ML estimates (not calculations)

Crystal & Functional & Remark & Unrelaxed work of separation [J/m²] \\
\hline
HfO2 covered by Al3Pt, interfacial oxygen 7 nm⁻² & ML-DFT (r2SCAN) & a learned potential made the glass & 3.38 \\
ZrO2 covered by W3N & ML-DFT (r2SCAN) & a learned potential made the glass & 2.70 \\